1. YSn3/germanium (100) stack: ML-DFT-r2SCAN γ_int 0.2 J m⁻²
2. TiGa3/gallium arsenide (110) stack: ML-DFT-r2SCAN γ_int 1.1 J m⁻²
3. NbS on GaN(000-1): ML-DFT-r2SCAN γ_int 0.9 J m⁻²
4. TiPt3/Ga2AsSb (001) stack: ML-DFT-r2SCAN γ_int 0.6 J m⁻²
5. ytterbium/3C-SiC (100) stack: ML-DFT-r2SCAN γ_int 1.2 J m⁻²
6. PtCoO2/O-terminated diamond (100) stack: ML-DFT-r2SCAN γ_int -2.9 J m⁻²
7. Pd5B2/aluminum antimonide (110) stack: ML-DFT-r2SCAN γ_int -0.1 J m⁻²
8. VNi2 on diamond(001): ML-DFT-r2SCAN γ_int 3.5 J m⁻²
9. calcium monosilicide/zinc telluride (110) stack: ML-DFT-r2SCAN γ_int -0.9 J m⁻²
10. Be on Ga2AsP(001): ML-DFT-r2SCAN γ_int 1.6 J m⁻²
11. TaN on CdS(000-1): ML-DFT-r2SCAN γ_int -1.1 J m⁻²
12. W5Si3 on AlGaN2(000-1): ML-DFT-r2SCAN γ_int 1.9 J m⁻²
13. ScRh/gallium arsenide (100) stack: ML-DFT-r2SCAN γ_int 0.6 J m⁻²
14. Hf3Rh5 on diamond(110): ML-DFT-r2SCAN γ_int 4.2 J m⁻²
15. V2C on GaN(000-1): ML-DFT-r2SCAN γ_int 1.2 J m⁻²
16. HfNi2Si2/silicon (111) stack, with P segregation: ML-DFT-r2SCAN γ_int 0.9 J m⁻²
17. tantalum/β-Ga2O3 (-201) stack: ML-DFT-r2SCAN γ_int -1.9 J m⁻²
18. palladium monotelluride/germanium (110) stack: ML-DFT-r2SCAN γ_int 0.5 J m⁻²
19. RhPb2/indium phosphide (110) stack: ML-DFT-r2SCAN γ_int 0.5 J m⁻²
20. Y5Sn3/α-Ga2O3 (0001) stack: ML-DFT-r2SCAN γ_int -4.8 J m⁻²
21. Nb3Ir/CdZnTe2 (110) stack: ML-DFT-r2SCAN γ_int 1.2 J m⁻²
22. titanium trialuminide/zinc telluride (001) stack: ML-DFT-r2SCAN γ_int 1.0 J m⁻²
23. Re2P/α-Ga2O3 (0001) stack: ML-DFT-r2SCAN γ_int 1.6 J m⁻²
24. Y3Si5 on 6H-SiC(0001): ML-DFT-r2SCAN γ_int 1.7 J m⁻²